ML-DFT (r2SCAN) gives the (100) surface of K2MgO2 [Pbcn] a VBM depth below vacuum of 2.4 eV.
ML-DFT (r2SCAN) predicts that La$_4$In$_{13}$Pd$_2$Pt [P4/mmm, #123] has a K$_0$ of 70 GPa.